All values below are estimates from a machine-learned model of what the named method would give, not calculations or measurements. Some random noise has been added.

For the relaxed work of adhesion of an overlayer of CuPd(110) on La2SiO5(-101) (X1 oxyorthosilicate structure) with 1.1e15 O atoms per square centimetre at the buried interface (remark: not checked against measurements), ML-predicted r2SCAN yields 0.6 J/m².
Density functional theory with ML-predicted r2SCAN+rVV10 puts the relaxed work of separation (impurity left on the energetically preferred surface) for the Sn(100)/B-ended aluminium diboride-type ScB2(11-21) interface with 1.2e15 atoms/cm² of Zr (remark: this method has passed no lab check, and failed one on pairs that react) at 2.8 J/m2.
The entry for Ni(111) on matlockite-type LaOBr(001) with O at a coverage of 0.33 ML between them (remark: this method failed a lab check: a work of adhesion's change between two substrates) records the ML-predicted r2SCAN+rVV10 interfacial work of separation as 0.6 J/m2.
ML-predicted r2SCAN relaxed interfacial work of separation for the interface between Pt(111) and CeO2(111) (fluorite structure) containing S impurities at 7.9e14 cm⁻² (remark: not checked against measurements): about 0.3 J/m².
The ML-predicted r2SCAN data give the relaxed work of adhesion for RuAl(110) on CrB-type NbB(111) with 8.1e14 O atoms per square centimetre between them (remark: not checked against measurements) as about 1.88 J/m2.
Entry for B-ended aluminium diboride-type AlB2(0001) covered first with 12.9 atoms/nm² of Si and then with Cd(0001) (remark: not checked against measurements): ML-predicted r2SCAN relaxed separation energy per unit area = about 0.57 J/m2.
Note on In(101) on tetragonal zirconia-type ZrO2(001) with O at 10.6 atoms per nm² trapped beneath the film (remark: not checked against measurements): relaxed separation work (lower of the values for leaving the impurity on the film or on the substrate) with ML-predicted r2SCAN is 0.3 J/m².
The relaxed film-substrate work of separation that ML-predicted r2SCAN assigns to HfO2(-111) (baddeleyite structure) coated with Au(111), with a sheet density of 4.6e14 C atoms per cm² at the boundary (remark: not checked against measurements) is 0.1 J/m2.
According to ML-predicted r2SCAN, the relaxed separation work (lower of the values for leaving the impurity on the film or on the substrate) for Cd(0001) on lithium niobate-type LiNbO3(11-20) with an amount of B equivalent to 1/4 ML where the two meet (remark: not checked against measurements) equals 0.23 J/m².
Entry for Cu(111) on B-ended rhenium diboride-type ReB2(0001) with 7.9 atoms/nm² of B between them (remark: not checked against measurements): ML-predicted r2SCAN relaxed film-substrate work of separation = 2.09 J/m².
The ML-predicted r2SCAN+rVV10 prediction for the work of separation (relaxed separated slabs minus the joined interface, per unit area, with the impurity on its preferred side) of Pd2Si(10-11) (Fe2P structure) coated with Pb(001), with a sheet density of 4.7e14 Si atoms per cm² at the boundary (remark: this method has passed no lab check, and failed one on pairs that react) is 1.5 J/m2.
